These calculated values have been blurred a little, so none is exact.

With exchange and correlation described by approximate DFT (r2SCAN), the upper limit on E_mig for 3D diffusion for diffusion of interstitial Sn in 4H-carborundum (P6_3mc, 2+ charge state) is about 4.1 eV.
Approximate DFT (r2SCAN) puts the upper limit on E_mig for 3D diffusion for vacancy-assisted diffusion of substitutional S on Si sites in 4H-carborundum (P6_3mc, 1+ charge state, unpaired electrons: 1) at 5.80 eV.
We report the approximate DFT (r2SCAN) upper bound on the migration barrier in the (1 0 0) plane for diffusion of interstitial In in β-gallium sesquioxide (C2/m, 3+ charge state) (remark: In r2SCAN a form with the displaced host atom further from the guest, or the host further rearranged, lies up to 0.2 eV below the lowest compact form) as 1.01 eV.
With approximate DFT (r2SCAN), the upper bound on the migration barrier in the (0 1 0) plane for Li migration by the interstitial mechanism in HfO2 (Pca21, polar orthorhombic, charge +1) is about 1.49 eV.
For diffusion of interstitial Ar in tetragonal tin(II) oxide (P4/nmm, neutral charge state) (remark: The lowest form's or the saddle's largest moves, in the smaller cell and then in HSE06, add up to over 0.8 Å, so HSE06's value is less sure), the upper limit on E_mig for 3D diffusion expected from approximate DFT (r2SCAN) is about 1.5 eV.
If approximate DFT (r2SCAN) is used for diffusion of interstitial He in polar orthorhombic hafnium(IV) oxide (Pca2_1, neutral charge state), the resulting upper bound on the migration barrier in the (0 1 0) plane is 1.46 eV.
For diffusion of interstitial Cu in rhombohedral lithium metatantalate (R3c, 2+ charge state, unpaired electrons: 1), approximate DFT (r2SCAN) gives the upper limit on E_mig for 3D diffusion as 1.7 eV.
For S migration by the interstitial mechanism in HfZrO4 (Pc, ordered ferroelectric, charge +2), the upper limit on E_mig for 3D diffusion at the approximate DFT (r2SCAN) level of theory is 1.53 eV.
Evaluating the upper limit on E_mig for 3D diffusion for diffusion of interstitial C in hexagonal lanthanum sesquioxide (P-3m1, 4+ charge state) (remark: The lowest form's or the saddle's largest moves, in the smaller cell and then in HSE06, add up to over 0.8 Å, so HSE06's value is less sure) with approximate DFT (r2SCAN) gives about 2.8 eV.
The approximate DFT (r2SCAN) functional places the upper limit on E_mig for 3D diffusion for Cu migration by the interstitial mechanism in HfZrO4 (Pc, ordered ferroelectric, charge +1) at about 2.4 eV.
For the upper limit on E_mig for 3D diffusion for vanadium migration by the interstitial mechanism in InGaAs2 (P-4m2, ordered zinc-blende, charge +2, unpaired electrons: 3), the approximate DFT (r2SCAN) value is 1.51 eV.
